Machine-learning estimates, not calculations

1. rhombohedral GaF3(01-12)/monoclinic ZnV2O6(001) interface: ML-predicted r2SCAN+rVV10 W_sep 0.8 J/m2
2. CsCl-type LiTl(111)/orthorhombic IrSi(101) interface: ML-predicted r2SCAN+rVV10 W_sep 1.93 J/m2
3. trigonal Ta2C(10-10)/monoclinic Ta2Te3(20-1) interface: ML-predicted r2SCAN+rVV10 W_sep 1.77 J/m2
4. Pa-3 PdSb2(111) on P6/mmm LaZn5(0001): ML-predicted r2SCAN+rVV10 W_sep 2.28 J/m2
5. L12 NbRh3(110)/bcc W(111) interface: ML-predicted r2SCAN+rVV10 W_sep 5.88 J/m2
6. hexagonal Ru(0001)/cubic SnTe(111) interface: ML-predicted r2SCAN+rVV10 (remark: this method failed a lab check: work of separation) W_sep 1.33 J/m2
7. FeB-type ZrGe(010)/antifluorite Rh2P(111) interface: ML-predicted r2SCAN+rVV10 W_sep 3.07 J/m2
8. rhombohedral MoB2(10-14)/monoclinic HfSe3(101) interface: ML-predicted r2SCAN+rVV10 (remark: this method failed a lab check: work of separation) W_sep 1.23 J/m2
9. hexagonal LaZn5(0001)/hexagonal Co(0001) interface: ML-predicted r2SCAN+rVV10 W_sep 3.23 J/m2
10. A15 Nb3Te(111)/cubic PbSe(111) interface: ML-predicted r2SCAN+rVV10 (remark: this method failed a lab check: work of separation) W_sep 2.19 J/m2
11. Im-3m Cs(100) on R-3m AgScO2(01-12): ML-predicted r2SCAN+rVV10 (remark: this method failed a lab check: work of separation) W_sep 0.67 J/m2
12. P-6m2 GaSe(0001) on I-42d AgAlS2(110): ML-predicted r2SCAN+rVV10 W_sep 0.22 J/m2